Output of a DFT surrogate for known or invented materials (not simulated directly):

Formula, Functional, Remark, Average bond length [angstrom]
amorphous Sn74Ga22W4 oxide, ML-r2SCAN+rVV10, a learned potential made the glass, 2.03
amorphous Si0.77B0.16Hf0.07Ox, ML-r2SCAN+rVV10, a learned potential made the glass, 1.62
amorphous Te52La37Ti11 oxide, ML-r2SCAN+rVV10, a learned potential made the glass, 2.24
amorphous hafnium silicon scandium oxynitride (Hf0.59Si0.26Sc0.15O0.412N1.009), ML-r2SCAN+rVV10, a learned potential made the glass, 2.07